Predictions of a model fitted to DFT for real and hypothetical materials (not simulated directly):

Crystal & Method & Remark & Valence band offset Ev(film) − Ev(substrate) [eV] \\
\hline
tetragonal MgF2 (110) covered by chalcopyrite MgGeAs2 (110) & ML-r²SCAN+rVV10 with HSE06 band edges & - & 6.27 \\
AlI3 (01-12) (R-3) covered by cubic ZrO2 (111) & ML-r²SCAN+rVV10 with HSE06 band edges & - & -1.45 \\
fergusonite GdNbO4 (010) covered by trirutile MgTa2O6 (100) & ML-r²SCAN+rVV10 with HSE06 band edges & 4f levels left out & 0.32 \\
tetragonal SrWO4 (101) covered by trigonal SrZn2P2 (0001) & ML-r²SCAN+rVV10 with HSE06 band edges & - & 3.49 \\
cubic Cs2TeCl6 (100) covered by tetragonal MgF2 (100) & ML-r²SCAN+rVV10 with HSE06 band edges & - & -4.95 \\
orthorhombic Sr3P4 (100) covered by cubic CdS (100) & ML-r²SCAN+rVV10 with HSE06 band edges & - & -1.13 \\
PbAg4S3 (010) (Cmcm) covered by cubic Rb2Se (111) & ML-r²SCAN+rVV10 with HSE06 band edges & - & 0.48 \\
double perovskite Ca3WO6 (001) covered by tetragonal Cu2CdGeSe4 (001) & ML-r²SCAN+rVV10 with HSE06 band edges & - & 2.30 \\
trigonal CuScS2 (11-20) covered by rhombohedral MgTiO3 (10-14) & ML-r²SCAN+rVV10 with HSE06 band edges & - & -3.46 \\
cubic Lu2O3 (110) covered by tetragonal NiF2 (101) & ML-r²SCAN+rVV10 with HSE06 band edges & - & -0.89 \\
zircon-type HfSiO4 (101) covered by cubic GaP (110) & ML-r²SCAN+rVV10 with HSE06 band edges & - & 2.49 \\
monoclinic Li3TaO4 (001) covered by cubic GaSb (100) & ML-r²SCAN+rVV10 with HSE06 band edges & - & 4.50 \\